Values estimated by a neural network for possibly hypothetical materials:

With ML-HSE06 with spin–orbit coupling, we obtain for the interface of MgTe0.375S0.625 with GaSb0.5As0.5 on a (110) InP substrate (remark: this method failed a lab check) a valence band offset ΔE_v (positive if lower in GaAs0.5Sb0.5) of -1.50 eV.
Calculations on the interface of Ga0.4375In0.5625As with InAs on a (001) In0.75Al0.25As substrate with ML-HSE06 with spin–orbit coupling (remark: this method failed a lab check) yield a valence band offset ΔE_v (positive if lower in InAs) of -0.02 eV.
Calculations on the interface of Ga0.6875In0.3125Sb with CdS0.5Se0.3125Te0.1875 on a (001) InAs substrate with ML-HSE06 with spin–orbit coupling (remark: this method failed a lab check) yield a valence band offset ΔE_v (positive if lower in CdS0.5Se0.3125Te0.1875) of 1.45 eV.
Calculations on the interface of Zn0.5Hg0.5Se with In0.75Al0.125Ga0.125As on a (001) GaAs substrate with ML-HSE06 with spin–orbit coupling (remark: this method failed a lab check) yield a valence band offset ΔE_v (positive if lower in In0.75Al0.125Ga0.125As) of -0.49 eV.
With ML-HSE06 with spin–orbit coupling, we obtain for the interface of In0.1875Ga0.8125As0.5625P0.4375 with Al0.3125Ga0.6875As0.875P0.125 on a (110) Al0.125Ga0.875As substrate (remark: this method failed a lab check) a valence band offset ΔE_v (positive if lower in Al0.3125Ga0.6875As0.875P0.125) of 0.05 eV.
With ML-HSE06 with spin–orbit coupling, we obtain for the interface of Ga0.5In0.5P with Ga0.8125In0.1875As on a (001) InAs substrate (remark: this method failed a lab check) a valence band offset ΔE_v (positive if lower in In0.1875Ga0.8125As) of -0.32 eV.
With ML-HSE06 with spin–orbit coupling, we obtain for the interface of Al0.875In0.125P with GaP on a (001) GaAs substrate (remark: this method failed a lab check) a valence band offset ΔE_v (positive if lower in GaP) of -0.56 eV.
Calculations on GaAs0.5Sb0.5/In0.4375Ga0.5625As on AlAs0.25Sb0.75(001) with ML-HSE06 with spin–orbit coupling (remark: this method failed a lab check) yield a valence band offset ΔE_v (positive if lower in In0.4375Ga0.5625As) of 0.28 eV.
With ML-HSE06 with spin–orbit coupling, we obtain for Zn0.875Cd0.125Se/Zn0.75Mg0.25Se0.6875Te0.3125 on InP(001) (remark: this method failed a lab check) a valence band offset ΔE_v (positive if lower in Zn0.75Mg0.25Se0.6875Te0.3125) of -0.18 eV.
Calculations on the interface of AlP0.5625As0.4375 with Al0.6875Ga0.3125As0.0625P0.9375 on a (001) GaAs substrate with ML-HSE06 with spin–orbit coupling (remark: this method failed a lab check) yield a valence band offset ΔE_v (positive if lower in Al0.6875Ga0.3125As0.0625P0.9375) of -0.07 eV.
With ML-HSE06 with spin–orbit coupling, we obtain for AlAs0.375P0.625/In0.5625Al0.4375As on GaAs(001) (remark: this method failed a lab check) a valence band offset ΔE_v (positive if lower in In0.5625Al0.4375As) of -0.71 eV.
With ML-HSE06 with spin–orbit coupling, we obtain for Al0.0625Ga0.9375As0.5625Sb0.4375/Zn0.5625Cd0.4375S0.625Se0.375 on ZnSe(001) (remark: this method failed a lab check) a valence band offset ΔE_v (positive if lower in Zn0.5625Cd0.4375S0.625Se0.375) of 1.73 eV.